The following values are all machine-learning estimates of the named functional's results, rather than calculations or measurements. Some random noise has been added.

ML-r2SCAN+rVV10 | the Nb(110)/Ti-terminated Ti₅Si₃(0001) interface with F at 13.9 atoms per nm² (remark: this method has passed no lab check, and failed one on pairs that react) | relaxed work of separation (impurity left on the energetically preferred surface) | about 1.5 J/m²
The ML-r2SCAN+rVV10 data give the work of separation (relaxed separated slabs minus the joined interface, per unit area, with the impurity on its preferred side) for the Ir(111)/ZnGa₂O₄(001) junction incorporating Si at 10.9 atoms per nm² (remark: this method failed a lab check: a work of adhesion's change between two substrates) as 1.31 J/m².
Here the relaxed work of separation for baddeleyite-type ZrO₂(111) covered first with 3.0 atoms of F per square nanometre and then with Ir(111) (remark: this method failed a lab check: a work of adhesion's change between two substrates) is given by ML-r2SCAN+rVV10 as 1.47 J/m².
The ML-r2SCAN+rVV10 data give the relaxed work of adhesion for the Fe(110)-on-Sn-terminated Zr₂SnC(0001) interface carrying H at an areal density of 8.0 nm^-2 (remark: this method has passed no lab check, and failed one on pairs that react) as about 2.45 J/m².
The ML-r2SCAN+rVV10 result for the work of separation (relaxed separated slabs minus the joined interface, per unit area, with the impurity on its preferred side) of YB₆(111) covered first with 6.9e14 atoms/cm² of N and then with K(110) (remark: this method has passed no lab check, and failed one on pairs that react) is about 1.9 J/m².
Density functional theory with ML-r2SCAN+rVV10 puts the relaxed interfacial work of separation for RuO₂(110) coated with Pt(001), with 2.0 Cl atoms per square nanometre at the boundary (remark: this method has passed no lab check, and failed one on pairs that react) at about 1.5 J/m².
When CuZn(110) on N-terminated tungsten carbide-type TaN(0001) with Cl at 6.1 atoms per nm² between them (remark: this method has passed no lab check, and failed one on pairs that react) is treated with ML-r2SCAN+rVV10, the work of separation (relaxed, with the impurity staying on whichever surface gives the lower energy) is 0.7 J/m².
Note on the Rh(001)/tetragonal zirconia-type HfO₂(001) junction incorporating Mg at 0.56 monolayer coverage (remark: not checked against measurements): relaxed work of separation with ML-r2SCAN meta-GGA is 1.14 J/m².
For the Pb(111)/Ti-terminated Ti₅Si₃(10-11) stack with 0.58 ML of H between the layers (remark: not checked against measurements), the relaxed work of adhesion expected from ML-r2SCAN meta-GGA is about 1.1 J/m².
In this work, the work of separation (relaxed separated slabs minus the joined interface, per unit area, with the impurity on its preferred side) for an interface holding Ti at 0.12 monolayer coverage between Be(0001) and MoB₂(10-14) (remark: not checked against measurements) at the ML-r2SCAN meta-GGA level is 1.8 J/m².
ML-r2SCAN+rVV10 puts the work of separation (relaxed separated slabs minus the joined interface, per unit area, with the impurity on its preferred side) for RuAl(110) bonded to YOF(0001) with F at 0.50 monolayer coverage in between (remark: this method failed a lab check: a work of adhesion's change between two substrates) at 0.4 J/m².
The predicted film-substrate work of separation (including relaxation, with the impurity remaining on the surface where it is more stable) for B-terminated Ta₂B(001) coated with Cd(0001), with Cl at a coverage of 0.85 ML at the boundary (remark: not checked against measurements), using ML-r2SCAN meta-GGA, is 0.3 J/m².
Density functional theory with ML-r2SCAN meta-GGA puts the work of separation (relaxed separated slabs minus the joined interface, per unit area, with the impurity on its preferred side) for Ta(110) bonded to YAlO₃(100) with Cl at a coverage of 0.40 ML in between (remark: not checked against measurements) at 0.1 J/m².
The ML-r2SCAN meta-GGA result for the film-substrate work of separation (including relaxation, with the impurity remaining on the surface where it is more stable) of the Pd(001)-on-C-terminated WC(0001) interface carrying 4.6 atoms/nm² of Cl (remark: not checked against measurements) is 2.0 J/m².
